# Machine-learning estimates for possibly hypothetical materials (not first-principles results)

K2ScGaBr6 (space group R-3); ML-r2SCAN+rVV10; predicted band gap 2.53 eV